Estimates for ideal, clean interfaces

| crystal | functional | remark | result |
|---|---|---|---|
| Fd-3m Bi2Ir2O7(111) on Fm-3m CoSi2(111) | surrogate r2SCAN+rVV10 | - | work of separation per unit area 3.37 J/m² |
| tetragonal Zr2Ni(211)/cubic PbTe(110) | surrogate r2SCAN+rVV10 | this method failed a lab check: work of separation | work of separation per unit area 1.84 J/m² |
| P63/mmc Ru(0001) on F-43m GaP(100) | surrogate r2SCAN+rVV10 | this method failed a lab check: work of separation | work of separation per unit area 3.54 J/m² |
| Fm-3m ZrB12(110) on Pnma YAlO3(001) | surrogate r2SCAN+rVV10 | this method failed a lab check: work of separation | work of separation per unit area 2.54 J/m² |
| Cmmm BiTi8O7(010) on Im-3m W(100) | surrogate r2SCAN+rVV10 | - | work of separation per unit area 4.09 J/m² |
| cubic La(111)/α-Ti3SiC2(10-12) | surrogate r2SCAN+rVV10 | - | work of separation per unit area 2.75 J/m² |
| fcc Co(100)/cubic ZrRh3(100) | surrogate r2SCAN+rVV10 | - | work of separation per unit area 4.29 J/m² |
| Hf(0001) on TiO2(101) (rutile structure) | surrogate r2SCAN+rVV10 | this method failed a lab check: a work of adhesion's change between two substrates | interface separation energy 3.04 J/m² |
| hexagonal Be(10-10)/trigonal SrGeTeO6(11-22) | surrogate r2SCAN+rVV10 | this method failed a lab check: work of separation | work of separation per unit area 2.31 J/m² |
| orthorhombic Sr2Sn(001)/α-B6O(10-11) | surrogate r2SCAN+rVV10 | - | work of separation per unit area 2.12 J/m² |
| film of Mg(0001) on rutile-structured GeO2(100) | surrogate r2SCAN+rVV10 | this method failed a lab check: a work of adhesion's change between two substrates | interface separation energy 2.12 J/m² |
| Cmcm TiSi2(010) on I4/m Ta4N5(100) | surrogate r2SCAN+rVV10 | - | work of separation per unit area 3.36 J/m² |
| P4/mmm NbIr(100) on P-3m1 CaO2H2(0001) | surrogate r2SCAN+rVV10 | this method failed a lab check: work of separation | work of separation per unit area 1.44 J/m² |
| film of Al(001) on Nb2O5(110) | surrogate r2SCAN+rVV10 | this method failed a lab check: a work of adhesion's change between two substrates | interface separation energy 1.26 J/m² |
| hexagonal NbAu2(10-10)/orthorhombic Ag2GeO3(001) | surrogate r2SCAN+rVV10 | this method failed a lab check: work of separation | work of separation per unit area 3.52 J/m² |
| orthorhombic V3B4(001)/half-Heusler YNiSb(110) | surrogate r2SCAN+rVV10 | this method failed a lab check: work of separation | work of separation per unit area 2.89 J/m² |